Properties predicted by machine learning (not calculations).

- rhombohedral RhPt₂Ge₃ [R3̄c]: ML-DFT-r2SCAN reflectivity (650 nm) 59.1 %
- La2MgSi2Sn3 [Cm]: ML-DFT-r2SCAN reflectivity (650 nm) 56.4 %
- MoZn [Cmmm]: ML-DFT-r2SCAN reflectivity (650 nm) 56.9 %
- orthorhombic TmTcN₂ [Pnma]: ML-DFT-r2SCAN reflectivity (650 nm) 40.9 %
- tetragonal LaSc₂Mg₃Ir₂Pd [P4/mmm]: ML-DFT-r2SCAN reflectivity (650 nm) 57.1 %
- Nb2CuAl [Imm2]: ML-DFT-r2SCAN reflectivity (650 nm) 56.7 %
- CuSe [Pmmn]: ML-r²SCAN+rVV10 reflectivity (650 nm) 44.6 %
- tetragonal ordered Sc₂Si₀.₅Ge₁.₅Mo [P4/mbm]: ML-DFT-r2SCAN reflectivity (650 nm) 49.2 %
- Mg2AsAl8 [P4/mmm]: ML-DFT-r2SCAN reflectivity (650 nm) 79.8 %
- monoclinic HfZr₁₃Zn₈In₃Fe₄ [P2₁/c]: ML-DFT-r2SCAN reflectivity (650 nm) 54.7 %
- cubic Zr₃MoO [Pm3̄m]: ML-DFT-r2SCAN reflectivity (650 nm) 57.4 %
- Mg8InCu4Pd2Pt [R-3]: ML-DFT-r2SCAN reflectivity (650 nm) 73.7 %
- CaRh2Pd2 [P21/m]: ML-DFT-r2SCAN reflectivity (650 nm) 65.7 %
- rhombohedral Sc₂ZrAu₂ [R3̄m]: ML-DFT-r2SCAN reflectivity (650 nm) 54.9 %
- orthorhombic Ti₈NiFe₂ [Pmm2]: ML-DFT-r2SCAN reflectivity (650 nm) 55.7 %
- monoclinic Ca₃MgZn [P2₁/m]: ML-DFT-r2SCAN reflectivity (650 nm) 76.4 %
- tetragonal Na₁₆Y₇Cr₇TcPb [P4/mmm]: ML-DFT-r2SCAN reflectivity (650 nm) 57.7 %
- rhombohedral NiAlAu [R3̄m]: ML-DFT-r2SCAN reflectivity (650 nm) 59.0 %
- tetragonal Zr₂MnIr [P4/mmm]: ML-DFT-r2SCAN reflectivity (650 nm) 59.0 %
- Ga5Sn2 [C2/m]: ML-DFT-r2SCAN reflectivity (650 nm) 78.2 %
- orthorhombic Sc₅NiIn₂ [Pbam]: ML-DFT-r2SCAN reflectivity (650 nm) 52.5 %
- triclinic V₄Nb₂Mo [P1̄]: ML-DFT-r2SCAN reflectivity (650 nm) 59.2 %
- rhombohedral Sc₂BaGe [R3̄m]: ML-DFT-r2SCAN reflectivity (650 nm) 43.8 %
- trigonal Ce₃C₂N [P3̄m1]: ML-r²SCAN+rVV10 reflectivity (650 nm) 40.8 %